## Sb$_4$O$_5$Br$_2$ in P2$_1$/c, monoclinic
ML-r2SCAN+rVV10 results
minimum lattice thermal conductivity: 0.502 W/(m K)

## Sc4RuCu2Al in R-3m
ML-r2SCAN results
remark: probably metallic, and in good metals electrons carry most of the heat
minimum lattice thermal conductivity: 0.96 W/(m K)

## Ba$_3$Ta$_2$SnPt$_6$ in Pm$\bar{3}$n, cubic
ML-r2SCAN results
remark: probably metallic, and in good metals electrons carry most of the heat
minimum lattice thermal conductivity: 0.436 W/(m K)

## Hf3Ni3Zn2 in P-3m1
ML-r2SCAN results
remark: probably metallic, and in good metals electrons carry most of the heat
minimum lattice thermal conductivity: 0.749 W/(m K)

## YVWO$_7$ in R3, rhombohedral
ML-r2SCAN results
minimum lattice thermal conductivity: 0.762 W/(m K)

## Zn$_2$CoPd in Imm2, orthorhombic
ML-r2SCAN results
remark: probably metallic, and in good metals electrons carry most of the heat
minimum lattice thermal conductivity: 0.94 W/(m K)

## HfMg$_2$In$_9$ in P4/mmm, tetragonal
ML-r2SCAN results
remark: probably metallic, and in good metals electrons carry most of the heat
minimum lattice thermal conductivity: 0.377 W/(m K)

## Ni2InP in Pmmn
ML-r2SCAN results
remark: probably metallic, and in good metals electrons carry most of the heat
minimum lattice thermal conductivity: 0.96 W/(m K)

## MgInSiBiN$_2$ in P6$_3$mc, hexagonal
ML-r2SCAN+rVV10 results
remark: probably metallic, and in good metals electrons carry most of the heat
minimum lattice thermal conductivity: 0.795 W/(m K)

## Cr$_4$Mn$_5$Al in P4/mmm, tetragonal
ML-r2SCAN results
remark: probably metallic, and in good metals electrons carry most of the heat
minimum lattice thermal conductivity: 1.10 W/(m K)

## SmMn$_6$Al$_6$ in R$\bar{3}$m, rhombohedral
ML-r2SCAN results
remark: probably metallic, and in good metals electrons carry most of the heat
minimum lattice thermal conductivity: 1.21 W/(m K)

## BiPtS$_3$ in P3, trigonal
ML-r2SCAN+rVV10 results
minimum lattice thermal conductivity: 0.426 W/(m K)

## SrMg5Pt2 in Immm
ML-r2SCAN results
remark: probably metallic, and in good metals electrons carry most of the heat
minimum lattice thermal conductivity: 0.568 W/(m K)

## La$_7$Zn$_7$P$_6$Pd$_8$Pt$_4$ in Pmm2, orthorhombic
ML-r2SCAN results
remark: probably metallic, and in good metals electrons carry most of the heat
minimum lattice thermal conductivity: 0.682 W/(m K)

## Zn$_3$PoO$_6$ in R3, rhombohedral
ML-r2SCAN results
minimum lattice thermal conductivity: 1.20 W/(m K)

## Pb$_2$Se$_5$ in C2/m, monoclinic
ML-r2SCAN+rVV10 results
minimum lattice thermal conductivity: 0.313 W/(m K)

## Ca$_7$Ta$_2$Al$_4$Mo$_2$O$_{24}$ in Pm$\bar{3}$m, cubic
ML-r2SCAN results
minimum lattice thermal conductivity: 2.04 W/(m K)

## CuNi$_2$Sn$_4$ in R$\bar{3}$m, rhombohedral
ML-r2SCAN results
remark: probably metallic, and in good metals electrons carry most of the heat
minimum lattice thermal conductivity: 0.731 W/(m K)

## SrTaMnGa$_4$ in P$\bar{1}$, triclinic
ML-r2SCAN results
remark: probably metallic, and in good metals electrons carry most of the heat
minimum lattice thermal conductivity: 0.692 W/(m K)

## ordered Ta$_{0.5}$Nb$_{0.5}$As$_2$ in P321, trigonal
ML-r2SCAN results
remark: probably metallic, and in good metals electrons carry most of the heat
minimum lattice thermal conductivity: 0.98 W/(m K)

## YWSi in I4/mmm, tetragonal
ML-r2SCAN results
remark: probably metallic, and in good metals electrons carry most of the heat
minimum lattice thermal conductivity: 0.790 W/(m K)

## Co2SbP in Pmc21
ML-r2SCAN results
remark: probably metallic, and in good metals electrons carry most of the heat
minimum lattice thermal conductivity: 1.17 W/(m K)

## Rb$_3$NaReTc$_3$O$_{16}$ in I4$_1$/a, tetragonal
ML-r2SCAN results
minimum lattice thermal conductivity: 0.492 W/(m K)

## Hf$_3$Ti$_3$Fe$_4$Ge$_{14}$ in F222, orthorhombic
ML-r2SCAN results
remark: probably metallic, and in good metals electrons carry most of the heat
minimum lattice thermal conductivity: 1.03 W/(m K)

## LaSc$_6$S$_8$ in Fm$\bar{3}$m, cubic
ML-r2SCAN+rVV10 results
remark: probably metallic, and in good metals electrons carry most of the heat
minimum lattice thermal conductivity: 1.10 W/(m K)

## V2TiN in P63/mmc
ML-r2SCAN results
remark: probably metallic, and in good metals electrons carry most of the heat
minimum lattice thermal conductivity: 1.74 W/(m K)

## Sr$_{14}$Mn$_{17}$Al$_{21}$SiMo$_2$ in P$\bar{6}$m2, hexagonal
ML-r2SCAN results
remark: probably metallic, and in good metals electrons carry most of the heat
minimum lattice thermal conductivity: 0.755 W/(m K)

## ScCu$_6$Si$_4$ in P$\bar{6}$m2, hexagonal
ML-r2SCAN results
remark: probably metallic, and in good metals electrons carry most of the heat
minimum lattice thermal conductivity: 1.16 W/(m K)

## Sc$_4$TiAl$_5$ in P4/mmm, tetragonal
ML-r2SCAN results
remark: probably metallic, and in good metals electrons carry most of the heat
minimum lattice thermal conductivity: 1.16 W/(m K)

## CaFe$_2$Ge$_4$O$_{12}$ in C2, monoclinic
ML-r2SCAN+U results
minimum lattice thermal conductivity: 1.37 W/(m K)

## CaAu5Cd in I-4m2
ML-r2SCAN results
remark: probably metallic, and in good metals electrons carry most of the heat
minimum lattice thermal conductivity: 0.436 W/(m K)

## K$_{22}$CaCu$_8$O$_{16}$ in C2, monoclinic
ML-r2SCAN+U results
minimum lattice thermal conductivity: 0.632 W/(m K)